Estimates for ideal, clean interfaces

| Crystal | Functional | Remark | Work of separation W_sep [J/m^2] |
|---|---|---|---|
| HfZrO4(001) [P-1] [baddeleyite (001)] with a HfSi(110) [Pnma] overlayer | surrogate r²SCAN+rVV10 | this method failed a lab check: work of separation | 1.63 |
| Pm-3n Mo3Si(100) on P63/m Ti3Se4(10-10) | surrogate r²SCAN+rVV10 | - | 2.29 |
| Dy(0001) [P6_3/mmc] with a NbN(100) [Fm-3m] overlayer | surrogate r²SCAN+rVV10 | - | 2.81 |
| DyH2(110) [Fm-3m] with a Pb(100) [Fm-3m] overlayer | surrogate r²SCAN+rVV10 | - | 0.97 |
| AlInP2(112) [P-4m2] [zincblende (110)] with a ScAl3(110) [Pm-3m] overlayer | surrogate r²SCAN+rVV10 | this method failed a lab check: work of separation | 1.82 |
| PrMg2(111) [Fd-3m] with a Hf2Ge(211) [I4/mcm] overlayer | surrogate r²SCAN+rVV10 | - | 2.28 |
| AlSb(111)B [F-43m] with a Ni2In3(10-10) [P-3m1] overlayer | surrogate r²SCAN+rVV10 | this method failed a lab check: work of separation | 1.77 |
| BaAg2(011) [Imma] with a CaTi2O4(021) [Cmcm] overlayer | surrogate r²SCAN+rVV10 | - | 1.68 |
| Nb3Ge(111) [Pm-3n] with a Nb3Te(111) [Pm-3n] overlayer | surrogate r²SCAN+rVV10 | - | 4.64 |
| SiO2(10-11) [P3_221] with a MgAu(110) [Pm-3m] overlayer | surrogate r²SCAN+rVV10 | this method failed a lab check: work of separation | 2.18 |
| Pm-3m LaCd(111) on P42/mnm GeO2(100) | surrogate r²SCAN+rVV10 | this method failed a lab check: work of separation | 2.24 |
| CoGa(110) [Pm-3m] with a TaO2(100) [P4_2/mnm] overlayer | surrogate r²SCAN+rVV10 | - | 1.24 |
| Pmmn CuTe(001) on P63/mmc AgAlO2(11-20) | surrogate r²SCAN+rVV10 | this method failed a lab check: work of separation | 0.4 |
| Sr3As4(010) [Fdd2] with an AuSn(0001) [P6_3/mmc] overlayer | surrogate r²SCAN+rVV10 | this method failed a lab check: work of separation | 1.29 |
| Pt2Si3(10-10) [P6_3/mmc] with an YSi2(001) [I4_1/amd] overlayer | surrogate r²SCAN+rVV10 | - | 2.05 |
| YOF(0001) [R-3m] with a Nb3Sn(111) [Pm-3n] overlayer | surrogate r²SCAN+rVV10 | this method failed a lab check: work of separation | 0.84 |
| GaN(110) [F-43m] with a ZrW2(110) [Fd-3m] overlayer | surrogate r²SCAN+rVV10 | this method failed a lab check: work of separation | 3.81 |
| Fe3O4(100) [Fd-3m] with a NiB(010) [Cmcm] overlayer | surrogate r²SCAN+rVV10 | - | 2.28 |
| SrZn2P2(0001) [P-3m1] with a FeSn(10-10) [P6/mmm] overlayer | surrogate r²SCAN+rVV10 | this method failed a lab check: work of separation | 1.12 |
| GeSe(001) [Pnma] with a ScB12(100) [Fm-3m] overlayer | surrogate r²SCAN+rVV10 | this method failed a lab check: work of separation | 1.24 |
| Na2Se(111) [Fm-3m] with a Ba3P2O8(0001) [R-3m] overlayer | surrogate r²SCAN+rVV10 | - | 0.43 |
| LaLuO3(100) [Pnma] with a ZrOS(100) [P2_13] overlayer | surrogate r²SCAN+rVV10 | - | 1.93 |
| Pnma Ru4Si3(001) on Fd-3m ZrMo2(100) | surrogate r²SCAN+rVV10 | - | 4.94 |
| Fm-3m YSb(100) on Pm-3m BaZrO3(110) | surrogate r²SCAN+rVV10 | this method failed a lab check: work of separation | 1.39 |